# A fitted model's guesses for possibly hypothetical materials (not first-principles results)

compound  space group  theory  mh* (DOS) [mₑ]
Ba3Fe3Ge2MoO12  #2  ML-r²SCAN+U  9
FrBa2Mg2F9  #160  ML-r2SCAN  17
Cs2CdSiO4  #82  ML-r2SCAN  11
C9H18Tb2O2  #2  ML-r²SCAN+rVV10  7